Neural-network predictions for materials that may not exist (not simulated directly):

[ML-DFT (r2SCAN)] Nb3Co on amorphous HfO2 (remark: a learned potential made the glass): unrelaxed work of separation = 3.02 J/m²
[ML-DFT (r2SCAN)] crystalline HfNbN2 on amorphous HfSiO4 (remark: a learned potential made the glass): unrelaxed work of separation = 0.69 J/m²
[ML-DFT (r2SCAN)] crystalline Nb3W on amorphous ZrO2 (remark: a learned potential made the glass): unrelaxed work of separation = 3.38 J/m²
[ML-DFT (r2SCAN)] crystalline Ir3Ru on top of HfSiO4, with 4.5 interfacial O atoms per nm² (remark: a learned potential made the glass): unrelaxed work of separation = 0.91 J/m²